Surrogate-model predictions for materials that may not exist (not calculations)

ML-DFT-r2SCAN run on Sc3MoN5 (space group I4/mcm), (101) surface, from the bulk band edges finished: ionisation energy = 4.85 eV
ML-DFT-r2SCAN run on (310) Y15CrO16(O2)8 surface (space group Cm, no. 8), from the bulk band edges finished: ionisation energy = 5.62 eV
ML-r2SCAN+rVV10 run on Rb2USe3S (space group Immm), (011) surface, from the bulk band edges finished: ionisation energy = 4.78 eV
ML-DFT-HSE06 run on (010) BaAgB3S6 surface (space group Cc, no. 9), from the bulk band edges finished: ionisation energy = 6.39 eV
ML-DFT-r2SCAN run on (20-1) BeInSiN3 surface (space group C2/c, no. 15), from the bulk band edges finished: ionisation energy = 5.59 eV
ML-r2SCAN+U run on (31-42) CdMn(CO3)2 surface (space group R-3, no. 148), from the bulk band edges finished: ionisation energy = 6.34 eV
ML-r2SCAN+rVV10 run on (100) BaHgMgAsP surface (space group Cmc21, no. 36), from the bulk band edges finished: ionisation energy = 4.03 eV
ML-DFT-r2SCAN run on Cs2PdSe8 (space group I41/acd), (100) surface, from the bulk band edges finished: ionisation energy = 5.04 eV
ML-r2SCAN+rVV10 run on (010) Mn3Te2O surface (space group Cc, no. 9), from the bulk band edges finished: ionisation energy = 5.24 eV
ML-r2SCAN+rVV10 run on (130) YMgInSe3 surface (space group Cmcm, no. 63), from the bulk band edges finished: ionisation energy = 4.79 eV
ML-DFT-r2SCAN run on (102) GaTaO3 surface (space group P-1, no. 2), from the bulk band edges finished: ionisation energy = 5.33 eV
ML-DFT-r2SCAN run on Ba4As2Se (space group Pbam), (110) surface, from the bulk band edges finished: ionisation energy = 2.66 eV